orthorhombic CsIMoO6 (space group Pna21) was studied in ML-r²SCAN, where its effective mass of holes equals 5.2 mₑ.

Within ML-r²SCAN, trigonal AgGe2MnPd (space group P-3c1) is found to have a heat of formation of -0.13 eV/atom.

Within ML-HSE06+SOC, a GaAs/In0.125Al0.875As0.125P0.875 heterostructure on In0.0625Al0.9375P(001) (remark: this method failed a lab check) is found to have a VBO (GaAs − In0.125Al0.875As0.125P0.875) of 1.05 eV.

amorphous Sb35Al20S28Y17 was studied in ML-r2SCAN+rVV10 (remark: a learned potential made the glass), where its formation energy per atom equals -0.90 eV/atom.

tetragonal ClI5PaRb2 (space group I4mm) was studied in ML-r2SCAN+rVV10, where its effective mass of holes equals 37 mₑ.

Ti2PtN (space group Cmcm) was studied in ML-r²SCAN, where its electron-phonon resistivity at 300 K equals 30.4 μΩ·cm.

the (311) C15 GdNi2 surface was studied in ML-r²SCAN, where its r²SCAN ΔE_ads(F) equals -2.82 eV.

Within ML-HSE06+SOC, Cd0.75Mg0.25Se/Cd0.875Mg0.125S0.25Se0.75 on In0.55Ga0.45As(001) (remark: this method failed a lab check) is found to have a VBO (Cd0.75Mg0.25Se − Cd0.875Mg0.125S0.25Se0.75) of 0.04 eV.

Within ML-r²SCAN, triclinic Fe2Ir4Y3 (space group P-1) is found to have a bare plasma frequency ω_pl of 2.51 eV.

Within ML-r²SCAN, the (201) surface of CoPd2Ag (space group P4/mmm) is found to have an adsorption energy of OOH calculated with the r²SCAN functional of 3.50 eV.

Within ML-r²SCAN, crystalline Mo3Be/ZrO2 (remark: a learned potential made the glass) is found to have a work of separation with slabs frozen at the interface geometry of 2.72 J/m^2.

the (104) tetragonal BaCNi surface (space group P42/mmc) was studied in ML-r²SCAN, where its surface energy equals 0.78 J/m^2.

Within ML-HSE, amorphous Si0.61Sc0.28Al0.08Ta0.03O1.835 (remark: a learned potential made the glass) is found to have a predicted E_g (with band tails) of 5.57 eV.

Bi3Mn/ZrO2, interfacial oxygen 2 nm⁻² was studied in ML-r²SCAN (remark: a learned potential made the glass; this method failed a lab check), where its metal gate effective work function equals 4.55 eV.

Within ML-r2SCAN with HSE06 band edges, LaZn4 on top of 4H-SiC(000-1) (remark: this method failed a lab check) is found to have an electron Schottky barrier of 2.26 eV.

Ge and Sr on each other's sites in Sr2GeO4 (space group Pnma) (charge: 0) was studied in ML-r²SCAN, where its formation energy of a close antisite pair equals 5.21 eV.

Within ML-r²SCAN, orthorhombic BaPdY2 (space group Cmcm) is found to have a heat of formation of -0.35 eV/atom.

Within ML-r²SCAN, BaGa2Ge2O8 (space group C2/c) is found to have a static k value of 8.4.

In0.6875Ga0.3125As/In0.5Ga0.5As0.8125P0.0625Sb0.125 on GaSb(001) was studied in ML-HSE06+SOC (remark: this method failed a lab check), where its VBO (In0.6875Ga0.3125As − In0.5Ga0.5As0.8125P0.0625Sb0.125) equals -0.13 eV.

Within ML-r2SCAN+rVV10, Ag(001) on a CoSi(001) substrate (remark: this method failed a lab check) is found to have an interface separation energy of 2.22 J/m^2.

trigonal CCuK2 (space group P-3m1) was studied in ML-r²SCAN, where its rigidity modulus equals 7.8 GPa.

Within ML-HSE, monoclinic AuO4P (space group Pm) is found to have an optical dielectric constant of 3.57.

Within ML-r²SCAN, Li3CdMg3GaF14 (space group R-3m) is found to have a static k value of 6.6.

An isolated Ga solute atom in hexagonal Hf (space group P63/mmc) was studied in ML-r²SCAN, where its solution energy relative to the elemental solute equals -0.61 eV.